Neural-network predictions for materials that may not exist (not calculations).

Q: What does ML-r²SCAN give for trigonal Ge(SO4)(SeO3) (P-3)?
A: The clamped-ion permittivity ε_∞ computed with the r2SCAN functional is 3.01.

Q: What does ML-r²SCAN give for trigonal CaZn2F6 (P-31m)?
A: The ion-clamped dielectric constant is 2.22.

Q: What does ML-r²SCAN give for trigonal Li2PuBr6 (P-31m)?
A: The clamped-ion permittivity ε_∞ computed with the r2SCAN functional is 3.99.

Task: estimate the ML-HSE result for trigonal Sr2VSbO6 (P-3m1).
Answer: ion-clamped dielectric constant 4.10

Q: What does ML-HSE give for trigonal LiScHf2S6 (P-31m)?
A: The ion-clamped dielectric constant is 6.38.

Q: What does ML-HSE give for orthorhombic Fe2OF3 (Amm2)?
A: The ion-clamped dielectric constant is 3.40.

Q: What does ML-HSE give for monoclinic MoSbOCl9 (P21/c)?
A: The ion-clamped dielectric constant is 3.27.

Q: What does ML-r²SCAN give for BaMgO2 (P3121)?
A: The ion-clamped dielectric constant is 3.39.

Q: What does ML-HSE06, on the structure from r²SCAN+U give for C19H13ClO (Pc)?
A: The ion-clamped dielectric constant is 3.19.

Q: What does ML-r²SCAN+U and HSE06 give for Cu5FeGa4Rh2O13 (P-6m2)?
A: The ion-clamped dielectric constant is 5.60.

Q: What does ML-r²SCAN and r²SCAN+rVV10 give for triclinic MgBe2Se3 (P-1)?
A: The ion-clamped dielectric constant is 5.09.

Task: estimate the ML-r²SCAN result for monoclinic Cu2BeSnTe4 (C2/c).
Answer: ion-clamped dielectric constant 14.1